A fitted model's guesses:

Formula & Symmetry & Method & Predicted least direct gap [eV] \\
\hline
CsCeTeS & #51 & ML-r2SCAN+rVV10 & 0.8 \\
KFeTiO4 & #10 & ML-HSE06 & 3.8 \\
CsTh2AsP2 & P-3m1 & ML-r2SCAN+rVV10 & 1.1 \\
Na2PbMnCl6 & #2 & ML-HSE06 & 4.6 \\
C11H16ClN5O2 & #9 & ML-r2SCAN+rVV10 & 3.5 \\
Sr2BiGaSe5 & #9 & ML-HSE06 & 2.2 \\
BaLaBiZrO6 & #12 & ML-LDA & 2.6 \\
CaPb2O2Br2 & #62 & ML-HSE06 & 3.8 \\
Ca3YHf3Ag7O14 & #57 & ML-r2SCAN & 2.2 \\
RbTeO2(OH) & #2 & ML-r2SCAN & 4.1 \\
Li6W2O7ClF3 & #156 & ML-HSE06 & 5.7 \\
Ca6Sn2NF & #225 & ML-r2SCAN & 0.3 \\